Compound; Method; Remark; Estimated E_gap (excl. tail states) [eV]
As0.6Se0.4 glass; ML-r2SCAN+D3; a learned potential made the glass; 1.5
Ge21S61Se18 glass; ML-DFT-HSE06; a learned potential made the glass; 2.9